P6/mmm ThIr₅(0001)/F-43m GaSb(110) interface by ML-r²SCAN+rVV10 (remark: this method failed a lab check) → W_sep 3.00 J/m2
P4/nmm ZrSiS(001) on Fd-3m ZnRh2O4(100) by ML-r²SCAN+rVV10 (remark: this method failed a lab check) → W_sep 1.92 J/m2
Fm-3m ZrN(100)/Fm-3m CsF(110) interface by ML-r²SCAN+rVV10 (remark: this method failed a lab check) → W_sep 0.60 J/m2
P6₃/mmc Ti₂AlN(0001)/I4/mmm Ca₂ZnN₂(110) interface by ML-r²SCAN+rVV10 (remark: this method failed a lab check) → W_sep 3.23 J/m2
P4/nmm BiOCl(001) on P42/nmc HfO2(100) by ML-r²SCAN+rVV10 (remark: this method failed a lab check) → W_sep 0.47 J/m2
Cmcm Sr₂Ta₂O₇(010)/R3m InSe(0001) interface by ML-r²SCAN+rVV10 (remark: this method failed a lab check) → W_sep 0.33 J/m2
C2/c Y₂SiO₅(20-1)/I4/mmm Rb₂HgO₂(101) interface by ML-r²SCAN+rVV10 (remark: this method failed a lab check) → W_sep 0.85 J/m2
Pm-3m LaPd₃(100)/P-3m1 CaZn₂P₂(0001) interface by ML-r²SCAN+rVV10 (remark: this method failed a lab check) → W_sep 2.23 J/m2